Estimated by a model fitted to DFT

| Formula | System | Theory | Remark | Transition level below conduction band (+3/+1) [eV] |
|---|---|---|---|---|
| m-HfO$_{2}$ | tantalum–beryllium complex (Ta$_{Hf}$–Be$_{i}$) | surrogate hybrid DFT (HSE06) | shallow levels aren't counted | 1.72 |